Calculated results with some random noise added

| formula | case | functional | remark | energy of the +1/0 transition above the valence band top [eV] |
|---|---|---|---|---|
| monoclinic HfO2 | Hf vacancy immediately neighbouring the H interstitial | approximate HSE06 | the host may rearrange around v_Hf–H_i(+1); the host may rearrange around v_Hf–H_i(0) | 0.9 |